# Predictions of a model fitted to DFT for possibly hypothetical materials (not calculations)

ML-r2SCAN+rVV10 with HSE06 band edges run on rhombohedral MgTiO3(0001) covered by cubic ZnSe(100) finished: valence band offset of ZnSe with respect to MgTiO3 = 2.76 eV
ML-r2SCAN+rVV10 with HSE06 band edges run on orthorhombic ZnGeN2(010) covered by rhombohedral GaF3(01-12) finished: valence band offset of GaF3 with respect to ZnGeN2 = -3.53 eV
ML-r2SCAN+rVV10 with HSE06 band edges run on hexagonal ZnO(10-10) covered by tetragonal CuAlS2(110) finished: valence band offset of CuAlS2 with respect to ZnO = 1.45 eV
ML-r2SCAN+rVV10 with HSE06 band edges run on rhombohedral KYS2(10-14) covered by cubic RbI(100) finished: valence band offset of RbI with respect to KYS2 = -0.70 eV
ML-r2SCAN+rVV10 with HSE06 band edges run on Fm-3m RbBr(100) on Fddd Ag2SeO4(011) finished: valence band offset of RbBr with respect to Ag2SeO4 = -0.67 eV
ML-r2SCAN+rVV10 with HSE06 band edges run on P-3m1 HfSe2(0001) on P42/mnm MgH2(110) finished: valence band offset of HfSe2 with respect to MgH2 = 1.40 eV
ML-r2SCAN+rVV10 with HSE06 band edges run on tetragonal MgF2(100) covered by cubic Ge(100), lattice match 2 finished: valence band offset of Ge with respect to MgF2 = 6.86 eV
ML-r2SCAN+rVV10 with HSE06 band edges run on cubic ThO2(111) covered by rhombohedral KPrS2(10-14), lattice match 3 (remark: 4f levels left out) finished: valence band offset of KPrS2 with respect to ThO2 = 1.54 eV
ML-r2SCAN+rVV10 with HSE06 band edges run on hexagonal MoSe2(0001) covered by rhombohedral KDyS2(0001) (remark: 4f levels left out) finished: valence band offset of KDyS2 with respect to MoSe2 = 0.86 eV
ML-r2SCAN+rVV10 with HSE06 band edges run on Fm-3m ScN(100) on P63mc MgTe(10-10) finished: valence band offset of ScN with respect to MgTe = 0.26 eV
ML-r2SCAN+rVV10 with HSE06 band edges run on trigonal HfS2(0001) covered by trigonal MgBe2N2(0001) finished: valence band offset of MgBe2N2 with respect to HfS2 = 1.01 eV
ML-r2SCAN+rVV10 with HSE06 band edges run on monoclinic BiVO4(010) covered by rhombohedral TlErS2(0001) (remark: 4f levels left out) finished: valence band offset of TlErS2 with respect to BiVO4 = 3.11 eV
ML-r2SCAN+rVV10 with HSE06 band edges run on trigonal HfSe2(0001) covered by orthorhombic CaTiO3(010) finished: valence band offset of CaTiO3 with respect to HfSe2 = -0.97 eV
ML-r2SCAN+rVV10 with HSE06 band edges run on monoclinic La2Si2O7(001) covered by rhombohedral PrAlO3(01-12) (remark: 4f levels left out) finished: valence band offset of PrAlO3 with respect to La2Si2O7 = 1.32 eV
ML-r2SCAN+rVV10 with HSE06 band edges run on cubic InP(111)A covered by orthorhombic ScAlN2(100) [wurtzite (11-20)], lattice match 2 finished: valence band offset of ScAlN2 with respect to InP = -1.08 eV
ML-r2SCAN+rVV10 with HSE06 band edges run on cubic Sc2O3(100) covered by monoclinic HfSe3(001) finished: valence band offset of HfSe3 with respect to Sc2O3 = 1.66 eV
ML-r2SCAN+rVV10 with HSE06 band edges run on I41/a NbO2(101) on Pn-3m Cu2O(110) finished: valence band offset of NbO2 with respect to Cu2O = 0.18 eV
ML-r2SCAN+rVV10 with HSE06 band edges run on cubic Y3Al5O12(110) covered by trigonal CuScS2(11-20) finished: valence band offset of CuScS2 with respect to Y3Al5O12 = 3.23 eV
ML-r2SCAN+rVV10 with HSE06 band edges run on hexagonal MoSe2(0001) covered by tetragonal Zr3GeO8(001) finished: valence band offset of Zr3GeO8 with respect to MoSe2 = -3.28 eV
ML-r2SCAN+rVV10 with HSE06 band edges run on cubic ThNiSn(110) covered by hexagonal BN(0001) finished: valence band offset of BN with respect to ThNiSn = -3.46 eV
ML-r2SCAN+rVV10 with HSE06 band edges run on cubic Si(110) covered by rhombohedral MgB9N(0001) finished: valence band offset of MgB9N with respect to Si = -0.62 eV
ML-r2SCAN+rVV10 with HSE06 band edges run on orthorhombic YScO3(110) covered by monoclinic SrGeO3(100), lattice match 4 finished: valence band offset of SrGeO3 with respect to YScO3 = -1.26 eV
ML-r2SCAN+rVV10 with HSE06 band edges run on tetragonal HgCdTe2(112) [zincblende (110)] covered by orthorhombic MoO3(100) finished: valence band offset of MoO3 with respect to HgCdTe2 = -3.04 eV
ML-r2SCAN+rVV10 with HSE06 band edges run on R-3c AlF3(10-11) on Pnma SnSe(100) finished: valence band offset of AlF3 with respect to SnSe = -7.25 eV
ML-r2SCAN+rVV10 with HSE06 band edges run on tetragonal CdSiAs2(110) covered by orthorhombic SiSe2(100) finished: valence band offset of SiSe2 with respect to CdSiAs2 = -1.25 eV
ML-r2SCAN+rVV10 with HSE06 band edges run on P63/mmc InGaO3(0001) on Pm-3m BaSnO3(100) finished: valence band offset of InGaO3 with respect to BaSnO3 = -0.62 eV
ML-r2SCAN+rVV10 with HSE06 band edges run on P-3m1 La2O3(0001) on P-4m2 InGaP2(001) [zincblende (100)] finished: valence band offset of La2O3 with respect to InGaP2 = -2.39 eV
ML-r2SCAN+rVV10 with HSE06 band edges run on P63/mmc MoTe2(0001) on P-4m2 AlGaAs2(112) [zincblende (110)] finished: valence band offset of MoTe2 with respect to AlGaAs2 = 0.27 eV
ML-r2SCAN+rVV10 with HSE06 band edges run on cubic InP(110) covered by trigonal Te(10-10) finished: valence band offset of Te with respect to InP = 0.76 eV
ML-r2SCAN+rVV10 with HSE06 band edges run on I-43d Th3P4(110) on Fm-3m NaCl(100) finished: valence band offset of Th3P4 with respect to NaCl = 3.92 eV
ML-r2SCAN+rVV10 with HSE06 band edges run on orthorhombic Cu3AsS4(110) covered by cubic NbRuSb(100) finished: valence band offset of NbRuSb with respect to Cu3AsS4 = -0.17 eV
ML-r2SCAN+rVV10 with HSE06 band edges run on rhombohedral GeSb2Te4(0001) covered by tetragonal MgF2(110) finished: valence band offset of MgF2 with respect to GeSb2Te4 = -6.62 eV